At the ML-r²SCAN level, Mg4Ag2Zn (R-3m) shows a rms Fermi velocity of 10.5 ×10⁵ m/s.
At the ML-r²SCAN level, Ta2WRu (Fm-3m) shows a rms Fermi velocity of 6.21 ×10⁵ m/s.
At the ML-r²SCAN level, Hf6ZrSc3Ti2 (Pmm2) shows a rms Fermi velocity of 2.36 ×10⁵ m/s.
According to ML-r²SCAN, Ba3Ga2Sn9 (Immm) has a rms Fermi velocity of 6.28 ×10⁵ m/s.
At the ML-r²SCAN level, La3Sc2Al3 (Immm) shows a rms Fermi velocity of 2.93 ×10⁵ m/s.
According to ML-r²SCAN, Cr2Ni4Ga (C2/m) has a rms Fermi velocity of 1.67 ×10⁵ m/s.
According to ML-r²SCAN, Y2ScZn2Ag4Au24 (P21/c) has a rms Fermi velocity of 6.79 ×10⁵ m/s.
At the ML-r2SCAN+rVV10 level, Y6CoTe3Se2 (C2/m) shows a rms Fermi velocity of 2.79 ×10⁵ m/s.
At the ML-r2SCAN+rVV10 level, Ca12Bi4N3Se (Im-3m) shows a rms Fermi velocity of 4.82 ×10⁵ m/s.
At the ML-r²SCAN level, Ca2Ag7Al3 (P2/m) shows a rms Fermi velocity of 7.66 ×10⁵ m/s.
According to ML-r²SCAN, Y2Pt4TiAs3 (P-4m2) has a rms Fermi velocity of 2.92 ×10⁵ m/s.
According to ML-r²SCAN, YZn2Sn (P4/mmm) has a rms Fermi velocity of 9.5 ×10⁵ m/s.
According to ML-r²SCAN, Sc2Zn9Ag6Pd5 (P-4m2) has a rms Fermi velocity of 5.92 ×10⁵ m/s.
According to ML-r²SCAN, Sr2CrHf2 (C2/m) has a rms Fermi velocity of 2.47 ×10⁵ m/s.
At the ML-r²SCAN level, NbCoAs2 (Pnma) shows a rms Fermi velocity of 2.80 ×10⁵ m/s.
At the ML-r²SCAN level, La3Ca2As2N4 (I4/mmm) shows a rms Fermi velocity of 3.38 ×10⁵ m/s.
According to ML-r²SCAN, YPd14Au (P4/mmm) has a rms Fermi velocity of 2.97 ×10⁵ m/s.
According to ML-r²SCAN, Ti10PdSb5 (I422) has a rms Fermi velocity of 1.98 ×10⁵ m/s.
At the ML-r²SCAN level, V2MoC3 (P63/mmc) shows a rms Fermi velocity of 3.12 ×10⁵ m/s.
According to ML-r²SCAN, Ca3Co2Pt7 (R-3m) has a rms Fermi velocity of 3.60 ×10⁵ m/s.
At the ML-r2SCAN+rVV10 level, Sr3Mg3Bi4Pd5 (P4/mmm) shows a rms Fermi velocity of 5.95 ×10⁵ m/s.
At the ML-r²SCAN level, Ca3Ir2PtIn3 (P-62m) shows a rms Fermi velocity of 5.11 ×10⁵ m/s.
According to ML-r²SCAN, Pd8AuSi2 (Immm) has a rms Fermi velocity of 5.78 ×10⁵ m/s.
At the ML-r²SCAN level, Cu5GeIr2Pd4 (P63mc) shows a rms Fermi velocity of 3.80 ×10⁵ m/s.